Approximate values from a learned model for real and hypothetical materials

We ran ML-r2SCAN with spin–orbit coupling on ZrSrF₆ [R3̄] and found that its valence spin splitting coefficient α is 0.0000 eV Å. We ran ML-r2SCAN with spin–orbit coupling on UTlRbO₄ [I4mm] and found that its valence spin splitting coefficient α is 0.2694 eV Å.